{"compound": "cubic CeO2", "space_group": "Fm-3m, cubic", "system": "interstitial Li atom", "method": "ML-r2SCAN with HSE06 band edges", "remark": "further charges may be stable", "transition level ε(+/0) measured from the VBM [eV]": 3.1}